| compound | method | remark | barrier height Φ_Bn [eV] |
|---|---|---|---|
| Lu3Si5/AlN (000-1) | ML-r2SCAN with HSE06 band edges | this method failed a lab check | 1.8 |
| Mn2Ga5/3C-SiC (100) | ML-r2SCAN with HSE06 band edges | this method failed a lab check | 0.4 |
| YAu on CdZnTe2(001) | ML-r2SCAN with HSE06 band edges | this method failed a lab check | 0.3 |
| Nb2Se3/3C-SiC (100) | ML-r2SCAN with HSE06 band edges | this method failed a lab check | 0.2 |
| NbB/O-terminated diamond (110) | ML-r2SCAN with HSE06 band edges | this method failed a lab check | 3.2 |
| LaC2 on ZnO(0001) | ML-r2SCAN with HSE06 band edges | this method failed a lab check | -0.4 |
| V3Sn/GaAs (100) | ML-r2SCAN with HSE06 band edges | this method failed a lab check | 0.7 |
| ScPt3/diamond (111) | ML-r2SCAN with HSE06 band edges | this method failed a lab check | 4.2 |